Rough figures, taken from calculations and perturbed at random

Q: What does approximate HSE06 give for substitutional Ca on the Al site immediately neighbouring the Ca_Al substitutional defect in α-Al2O3 (remark: the host may rearrange around Ca_Al–Ca_Al(+1))?
A: The energy released by the reaction Ca_Al(0) + Ca_Al(+1) → Ca_Al–Ca_Al(+1) is 1 eV.

Task: estimate the approximate HSE06 result for germanium at a gallium site beside boron substituting for gallium in wurtzite GaN.
Answer: binding energy at E_F = the valence band's top -0.06 eV

Task: estimate the approximate HSE06 result for the Ti_Mo substitutional defect immediately neighbouring a vacancy left by a missing S atom in molybdenite (MoS2) (P63/mmc).
Answer: association energy for Ti_Mo(-2) + v_S(0) → Ti_Mo–v_S(-2) 0.35 eV

Task: estimate the approximate HSE06 result for F at an interstitial site immediately neighbouring the Ge-on-In substitution in bixbyite In2O3 (Ia-3) (remark: Ge_In–F_i can rearrange into a lower defect; F_i can rearrange into a lower defect).
Answer: binding energy at E_F = mid-gap 0.51 eV

Q: What does approximate HSE06 give for a single Y atom replacing Al and Li occupying one Al site on neighbouring sites in wurtzite AlN (remark: the host may rearrange around Li_Al–Y_Al(+2))?
A: The binding energy of the complex formed via Li_Al(+1) + Y_Al(+1) → Li_Al–Y_Al(+2) is 0.55 eV.

Q: What does approximate HSE06 give for a complex of P occupying one Si site and Sb substituting for Si at nearest-neighbour separation in SiGe, ordered as zinc blende (the real alloy is random) (remark: P_Si(+1) can rearrange into a lower defect)?
A: The binding energy of the pair in charge state +2 is -0.45 eV.

Task: estimate the approximate HSE06 result for Al on the Zr site next to W at a Hf site in Hf0.5Zr0.5O2 in hafnia's polar orthorhombic form, with Hf and Zr in alternate (001) planes.
Answer: neutral binding energy 2.39 eV

Q: What does approximate HSE06 give for the first-neighbour pair formed by substitutional Sn on the In site and Sn substituting for In in zinc-blende InP (F-43m)?
A: The binding energy of the +2 complex is -0.09 eV.

Q: What does approximate HSE06 give for a nearest-neighbor pair of the Sn vacancy and substitutional Sb on the Sn sublattice in rutile SnO2 (P42/mnm) (remark: the host may rearrange around Sb_Sn–v_Sn(0); Sb_Sn–v_Sn can rearrange into a lower defect; v_Sn(0) can rearrange into a lower defect; the host may rearrange around v_Sn(0); v_Sn can rearrange into a lower defect)?
A: The binding energy in the neutral charge state is 2.12 eV.

Task: estimate the approximate HSE06 result for the Cu_Ga-In_Ga complex in zinc-blende GaAs (F-43m).
Answer: binding energy (positive if they attract) (Cu_Ga(-2) + In_Ga(0) → Cu_Ga–In_Ga(-2)) 0.18 eV

Q: What does approximate HSE06 give for the F_O-F_O complex in α-quartz SiO2?
A: The energy lowering upon pairing, F_O(-1) + F_O(+1) → F_O–F_O(0) is 2.35 eV.

Q: What does approximate HSE06 give for the C-on-O substitution with Mg at a site normally held by Ga as its nearest neighbour in monoclinic Ga2O3 (remark: the host may rearrange around C_O–Mg_Ga(+1); the host may rearrange around C_O(+2))?
A: The binding energy of the complex formed via C_O(+2) + Mg_Ga(-1) → C_O–Mg_Ga(+1) is 1.19 eV.

Task: estimate the approximate HSE06 result for the Al_Y-H_i pair in bixbyite Y2O3.
Answer: binding energy (positive if they attract) (between neutral defects) 0.58 eV

Task: estimate the approximate HSE06 result for Ge on the Si site next to a F interstitial in 4H-SiC.
Answer: neutral-state association energy -0.26 eV

Q: What does approximate HSE06 give for F on O's site next to Y on Hf's site in baddeleyite-type HfO2?
A: The binding energy (positive if they attract) (F_O(0) + Y_Hf(-1) → F_O–Y_Hf(-1)) is 0.13 eV.

Q: What does approximate HSE06 give for the Y_La substitutional defect as a nearest neighbour of Zr substituting for La in hexagonal La2O3?
A: The energy lowering upon pairing, Y_La(0) + Zr_La(-1) → Y_La–Zr_La(-1) is 0.34 eV.

Task: estimate the approximate HSE06 result for the Cl_S-Mo_W pair in 2H-WS2 (P63/mmc).
Answer: binding energy in the neutral charge state 0.63 eV

Task: estimate the approximate HSE06 result for the O vacancy beside substitutional Al on the Zr sublattice in baddeleyite (ZrO2).
Answer: binding energy of the complex formed via Al_Zr(0) + v_O(+2) → Al_Zr–v_O(+2) 1.24 eV

Task: estimate the approximate HSE06 result for substitutional Al on the Zn site in the first coordination shell of a single In vacancy in InGaZnO4 (P2/m) (an ordered alloy) (remark: Al_Zn–v_In(0) can rearrange into a lower defect; Al_Zn–v_In can rearrange into a lower defect; the host may rearrange around v_In(0)).
Answer: binding energy in the neutral charge state 1.6 eV

Task: estimate the approximate HSE06 result for substitutional Si on the B site and a vacancy on the N sublattice side by side in bulk hexagonal BN.
Answer: binding energy (positive if they attract) (Si_B(-1) + v_N(-1) → Si_B–v_N(-2)) 3.6 eV

Q: What does approximate HSE06 give for P on Si's site next to Sb on Si's site in diamond cubic Si (Fd-3m)?
A: The complex binding energy, P_Si(+1) + Sb_Si(+1) + e⁻ → P_Si–Sb_Si(+1) is 0 eV.

Q: What does approximate HSE06 give for a complex of magnesium at an aluminum site and magnesium at an aluminum site in rhombohedral LaAlO3 (R-3c) (remark: the host may rearrange around Mg_Al–Mg_Al(0))?
A: The binding energy with pair and constituents neutral is 0 eV.

Task: estimate the approximate HSE06 result for N substituting for O next to N in place of one O atom in hafnon, HfSiO4.
Answer: binding energy of the complex formed via N_O(-1) + N_O(-1) → N_O–N_O(-2) -0.24 eV

Task: estimate the approximate HSE06 result for one Si atom in place of a host Ge atom with the N_Ge substitutional defect as its nearest neighbour in germanium.
Answer: fixed-charge binding energy for N_Ge(+1) + Si_Ge(0) → N_Ge–Si_Ge(+1) 0.09 eV

Task: estimate the approximate HSE06 result for a vacancy on the O sublattice directly beside the Mg-on-Cu substitution in cuprite Cu2O (remark: Mg_Cu–v_O(0) has rearranged away from the named sites).
Answer: binding energy with pair and constituents neutral 0.31 eV

Q: What does approximate HSE06 give for Mg on Zn's site next to S on O's site in B4 ZnO?
A: The Fermi-level-dependent binding energy at the conduction band's bottom is -0.16 eV.

Task: estimate the approximate HSE06 result for a complex of P substituting for C and P in place of one C atom in diamond.
Answer: complex binding energy, P_C(+1) + P_C(+1) → P_C–P_C(+2) -2.69 eV

Q: What does approximate HSE06 give for interstitial H next to a vacancy left by a missing Zr atom in zircon, ZrSiO4 (remark: the host may rearrange around v_Zr–H_i(+2); a lower state of v_Zr–H_i(+2) may be missing; the host may rearrange around v_Zr(+1); a lower state of v_Zr(+1) may be missing)?
A: The binding energy (positive if they attract) (Fermi level at the valence band's top) is 1.69 eV.